Output of a DFT surrogate for known or invented materials

Calculations on a missing sulfur atom in Cu2 S1 Se3 Si2 (C2) with ML-HSE06 (remark: further charges may be stable) yield a transition level ε(0/−) measured from the VBM of 1.25 eV. Calculations on Nb2O5-TiO2-Al2O3-SiO2 glass (30.6 mol% TiO2, 8.1 mol% SiO2 and 7.3 mol% Al2O3, balance Nb2O5) with ML-r2SCAN+rVV10 (remark: a learned potential made the glass) yield a Young's modulus (Y) of 77 GPa. With ML-r2SCAN+U, we obtain for MnSmNiFeO6 (R3) a formation enthalpy of -2.26 eV per atom. Calculations on NaGa5S8 (Cmc21) with ML-r2SCAN+rVV10 yield an effective hole mass of 1.79 m_0. Calculations on a TiN(001) coating on TiAl-ended Ti3AlC(111) with ML-r2SCAN+rVV10 (remark: this method failed a lab check) yield a W_sep of 2.72 J m-2. Calculations on Co1 Fe1 Mo1 Ni1 (I-4m2) with ML-r2SCAN yield a G of 100 GPa. Calculations on K3 Li3 Pa2 Se8 (Cc) with ML-r2SCAN+rVV10 yield a G of 15.2 GPa. With ML-r2SCAN, we obtain for B2 Mn1 Zr2 (P4/mbm) a G of 132 GPa. Calculations on ScCo8 (I4/mmm) with ML-r2SCAN yield a formation enthalpy of -0.03 eV per atom. With ML-r2SCAN on a learned potential's paths, we obtain for diffusion of interstitial silicon in Ga1 Si2 Ti2 (Cmcm) (path: the easiest) a migration energy of 0.65 eV. Calculations on the selenium self-interstitial in Cd2 S1 Se1 (P3m1) (under the most favorable growth conditions for the defect) with ML-r2SCAN with HSE06 band edges (remark: further charges may be stable) yield a formation energy with the Fermi level at midgap of 1.48 eV. With ML-HSE06 + spin-orbit coupling, we obtain for the In0.5625Ga0.4375As0.0625P0.9375/In0.375Al0.625As0.6875Sb0.3125 interface on a (001) GaSb substrate (remark: this method failed a lab check) a conduction-band edge of the second layer above that of the first layer of 0.44 eV.